Machine-learning estimates, not calculations

* P63/mmc Ti3AlC2(0001) on Pm-3m KMnF3(111): ML-predicted r2SCAN+rVV10 (remark: this method failed a lab check: work of separation) work of separation 2.6 J/m²
* P63/mmc Ti2GaC(0001) on Fm-3m MnSe(100): ML-predicted r2SCAN+rVV10 (remark: this method failed a lab check: work of separation) work of separation 2.7 J/m²
* Ho₂O₂Se (011̄1) (P3̄m1) with a ZrGe (001) (Pnma) overlayer: ML-predicted r2SCAN+rVV10 (remark: this method failed a lab check: work of separation) work of separation 1.3 J/m²
* CrB (111) (Cmcm) with a TiAl (110) (P4/mmm) overlayer: ML-predicted r2SCAN+rVV10 work of separation 4 J/m²
* FeNi (001) (P4/mmm) with a V₂C (110) (Pbcn) overlayer: ML-predicted r2SCAN+rVV10 work of separation 4.4 J/m²
* I4/mmm Y2BiO2(103) on I41/amd MoB(001): ML-predicted r2SCAN+rVV10 work of separation 1.8 J/m²
* AlGaAs₂ (001) (P4̄m2) [zincblende (100)] with a Nb₄AlC₃ (0001) (P6₃/mmc) overlayer: ML-predicted r2SCAN+rVV10 (remark: this method failed a lab check: work of separation) work of separation 2.5 J/m²